Formula; Space group; Case; Method; Result
Be6Ga7Ni3Te12S6; I4mm; temperature: 300; ML-r2SCAN+rVV10; r2SCAN-BTE orientationally averaged lattice thermal conductivity at 300 K in the isotopically pure limit 4.3 W/(m·K)
Ga2Si2Ag8Te11; No. 31; absolute temperature 300 K; ML-r2SCAN+rVV10; isotope-pure lattice thermal conductivity (LTC) 0.36 W/(m·K)
TmCuZnAs2; P3m1; -; ML-r2SCAN+rVV10; r2SCAN-BTE orientationally averaged lattice thermal conductivity at 300 K in the isotopically pure limit 3.02 W/(m·K)
LuLa2BO6; No. 51; absolute temperature 300 K; ML-DFT-r2SCAN; isotope-pure lattice thermal conductivity (LTC) 2.53 W/(m·K)